Estimated by a model fitted to DFT

Task: estimate the estimated HSE06 result for the B-on-Al substitution with the O_N substitutional defect as its nearest neighbour in wurtzite AlN.
Answer: binding energy of the +1 complex 0.73 eV

Q: What does ML-predicted HSE06 give for interstitial N next to interstitial Na in quartz (SiO2) (P3221) (remark: shallow levels aren't counted)?
A: The thermodynamic charge transition level (0/-2) from the valence band is 7.56 eV.

Q: What does surrogate r2SCAN give for the +5 state of N interstitial in β-Ga2O3?
A: The diffusion barrier is 1.65 eV.

Q: What does ML-estimated r2SCAN give for N interstitial with charge 0 in Si (diamond-cubic)?
A: The migration barrier is 1.01 eV.

Task: estimate the ML-predicted r2SCAN result for Ni migration by the interstitial mechanism in TiO2 (I41/amd) (anatase, charge 0).
Answer: diffusion barrier 0.67 eV

Task: estimate the ML-predicted HSE06 result for Ti substituting for In as a nearest neighbour of a single O interstitial in crystalline InGaZnO4, with Ga and Zn ordered in rows.
Answer: binding energy (positive if they attract) (between neutral defects) 0.67 eV

Task: estimate the ML-predicted HSE06 result for a Nb atom occupying an Al site paired with an O vacancy in alpha-Al2O3 (R-3c) (remark: shallow levels aren't counted).
Answer: charge transition level (-1/-2) below the conduction band minimum 1.06 eV

Task: estimate the ML-HSE06 result for Si occupying one N site and Be at a site normally held by Ga side by side in wurtzite GaN (remark: shallow levels aren't counted).
Answer: location of ε(+6/+4) above the valence band edge 0.14 eV

Task: estimate the ML-predicted HSE06 result for Si at a site normally held by Se next to a single Zn vacancy in zinc-blende ZnSe (remark: shallow levels aren't counted).
Answer: transition level above valence band (+2/0) 0.63 eV

Task: estimate the surrogate HSE06 result for Mn on Si's site next to Sc on Si's site in β-Si3N4 (P63/m) (remark: shallow levels aren't counted).
Answer: transition level above valence band (+1/0) 0.17 eV

Task: estimate the estimated r2SCAN result for N(Ag) diffusing via V(Ag) in Ag (fcc).
Answer: activation energy for migration 0.61 eV

Q: What does ML-estimated HSE06 give for interstitial Bi in charge state +3 in Hf0.5Zr0.5O2 in hafnia's polar orthorhombic form, with Hf and Zr in alternate (001) planes?
A: The rate-limiting migration barrier is 1.98 eV.

Q: What does ML-estimated HSE06 give for the H_i defect directly beside an extra H atom between lattice sites in rock-salt MgO (remark: shallow levels aren't counted)?
A: The E(0/-2) − E_VBM is 5.98 eV.

Task: estimate the ML-r2SCAN result for the +2 state of Ru_int in GaSb (zinc-blende).
Answer: hopping barrier for long-range diffusion 0.92 eV

Q: What does ML-HSE06 give for a complex of Be on the Mo site and a Be atom at an interstitial site in 2H-MoS2 (P63/mmc) (remark: shallow levels aren't counted)?
A: The position of the -1/-2 level above the VBM is 1.4 eV.

Q: What does surrogate r2SCAN give for Sn in interstitial configuration [+4] in zircon, ZrSiO4?
A: The migration barrier is 1.22 eV.